Estimates, from a fitted model

ML-estimated lattice contribution to the thermal conductivity [W/mK]:
Nb0.85CoSb0.7Bi0.3, 3.74
Ca0.98Fe3.4Ru0.6Sb12.08, 1.50
monoclinic CuSe2As3 [Cc, monoclinic], 2.04
Sm0.425Gd0.425Fe4Sb12, 1.19
EuAgS2, 1.07
Yb0.3Fe0.1Sb12Co3.9, 3.97
HgB2Se4, 1.57
BaCdGeTe4, 0.55
Mn3Cu2S7.8O0.2, 4.07
BeTl2SnTe4, 0.450
CsLuSe2, 2.28
Ta0.2025CoSbMo0.6075, 3.45
GeAsS3, 2.67
Au2GaSb2, 1.37
cubic TaNiSn [F-43m, cubic], 4.79
La0.89Fe4Sb11.77Ge0.25, 1.41
CeOs2Au20, 0.96
cubic Ti0.89Fe4Sb10.818Bi1.202 [Im-3, cubic], 1.30
CuBiSMn, 1.45
Nb0.7912Ti0.0688CoSb, 3.75
As4Ca3In2, 1.46
ZrFeSb6, 1.90
YbBe2Ni2, 10.8
CoPbS, 3.09